Li₅PuO₆ (space group C2/m, No. 12) by ML-r2SCAN -> mean linear thermal expansion at 300 K 26 ppm/K
Ba₂La₂Tm₃Ge₅Pd₃ (space group Cm, No. 8) by ML-r²SCAN, quasi-harmonic to first order -> mean linear thermal expansion at 300 K by r2SCAN 12 10⁻⁶/K
Y2BCS6 (space group P213) by ML-r²SCAN, quasi-harmonic to first order -> mean linear thermal expansion at 300 K by r2SCAN 12 10⁻⁶/K
MgCuSb (space group C2/m, No. 12) by ML-r2SCAN -> mean linear thermal expansion at 300 K 19 ppm/K
Ca₅Nb₄O₁₅ (space group P3̄m1, No. 164) by ML-r2SCAN -> mean linear thermal expansion at 300 K 12 ppm/K
Cu₃P₂O₈ (space group P2₁/c, No. 14) by ML-r2SCAN -> mean linear thermal expansion at 300 K 9 ppm/K
Ti₂NbB₆ (space group R3̄m, No. 166) by ML-r²SCAN, quasi-harmonic to first order -> mean linear thermal expansion at 300 K by r2SCAN 5 10⁻⁶/K
Cr₅B₆ (space group Cmmm, No. 65) by ML-r2SCAN -> mean linear thermal expansion at 300 K 6 ppm/K
MgZnTi₂O₆ (space group Pc, No. 7) by ML-r²SCAN, quasi-harmonic to first order -> mean linear thermal expansion at 300 K by r2SCAN 9 10⁻⁶/K
Ca₄Ni₃C₄N (space group C2/m, No. 12) by ML-r²SCAN, quasi-harmonic to first order -> mean linear thermal expansion at 300 K by r2SCAN 10 10⁻⁶/K
CeMgHf₃N₆ (space group P1̄, No. 2) by ML-r²SCAN, quasi-harmonic to first order -> mean linear thermal expansion at 300 K by r2SCAN 8 10⁻⁶/K
Hf₃Se₂S₄ (space group C2/m, No. 12) by ML-r2SCAN -> mean linear thermal expansion at 300 K 12 ppm/K